Ac1 Au1 Ca1 O3 (Cmcm) by ML-r2SCAN shifted to the HSE06 gap -> Abbe no. 18.9
Ca8 La4 Mg3 Rh9 (P1̄) by ML-r2SCAN -> interband part of Im ε(ω) at a photon energy of 3 eV 12.0
Pr2Mg3Zn20AgSn2 (P-62m) by ML-r2SCAN -> lowest bare plasma energy over all polarisations 3.39 eV
SrZrO₃(110) [Pm3̄m]/LaOF(100) [P4/nmm] junction by ML-r2SCAN+rVV10 -> shortest interfacial contact distance 2.21 Å